Estimated by a model fitted to DFT

formula, case, functional, binding energy of the pair in charge state +3 [eV]
diamond, Cl_C substitution paired with an iron interstitial, surrogate HSE06, -0.85